Values estimated by a neural network for real and hypothetical materials (not simulated directly):

[ML-r²SCAN with HSE06 band edges] Ag3Cu3P2O8 [P1], Cu vacancy (remark: further charges may be stable): E(0/−) - E_VBM = 0.63 eV
[ML-r²SCAN+rVV10] amorphous Ge43As25Te32 (remark: a learned potential made the glass): mass density (ρ) = 5.33 g/cm3
[ML-r²SCAN+rVV10] BaCl2·2H2O [Pbcn, no. 60]: valence-band hole effective mass = 3.07 m₀
[ML-HSE06] Be5CN2 [I-4m2, no. 119], N vacancy (remark: further charges may be stable): E(0/−) - E_VBM = 3.06 eV
[ML-r²SCAN+rVV10] C9H9ClCuB5 [P-1]: shear elastic modulus = 7.0 GPa
[ML-r²SCAN+rVV10 with HSE06 band edges] Bi2MgO6(100) grown on CaZnF4(101): valence band offset E_v(Bi2MgO6) − E_v(CaZnF4) = 1.35 eV
[ML-r²SCAN+rVV10] PH8C12SBrO5 [P-1, no. 2]: conduction-band effective mass = 7.2 m₀
[ML-r2SCAN] HgSnZnTe2Se2 [P2_1, no. 4]: electronic part of the relative permittivity at the r²SCAN level = 9.5
[ML-r2SCAN] (010)-oriented Ti2GaSbO8 surface [Immm, no. 71]: specific surface energy = 0.80 J/m²
[ML-r²SCAN+rVV10 with HSE06 band edges] K3Sb(0001) grown on Sr4As2O(101), coincidence cell 2: valence band offset E_v(K3Sb) − E_v(Sr4As2O) = -0.04 eV
[ML-r2SCAN] Rb4RaSr3As4O12 [R3]: electronic part of the relative permittivity at the r²SCAN level = 3.00
[ML-DD-RSH-CAM] V2Mg2O7 [P2_1/c, no. 14], H interstitial (remark: further charges may be stable): E(+/0) - E_VBM = 2.74 eV
[ML-r2SCAN] Ca3Au on BeTe(110): interfacial energy σ = -1.80 J/m²
[an ML model of a dielectric-dependent hybrid with spin–orbit coupling] NaNbO3/PbTiO3 interface (substrate: NdGaO3(001)) (remark: this method failed a lab check): valence band offset E_v(NaNbO3) − E_v(PbTiO3) = -1.41 eV
[ML-r²SCAN with HSE06 band edges] YAsO4 [I4_1/amd, no. 141], As vacancy (remark: further charges may be stable): E(0/−) - E_VBM = 3.53 eV
[ML-r²SCAN+rVV10] amorphous Ta2O5/La2O3-doped HfO2 (14.9 mol% Ta2O5 and 9.3 mol% La2O3) (remark: a learned potential made the glass): mass density (ρ) = 8.62 g/cm3